ML-r2SCAN+rVV10 predicts that the MgSiN₂ (100)/CuPd (110) interface (remark: this method failed a lab check) has a contact angle of 83 degrees. ML-r2SCAN+rVV10 gives the Ni₂B (112)/NiAl (110) interface (remark: this method failed a lab check) a contact angle of 27 degrees. ML-r2SCAN+rVV10 gives Re(0001) on LaAlO3(11−20) (rhombohedral perovskite structure) (remark: this method failed a lab check) a contact angle of 122 degrees. ML-r2SCAN+rVV10 predicts that the MoO₂ (100)/Al (111) interface (remark: this method failed a lab check) has a contact angle of 40 degrees.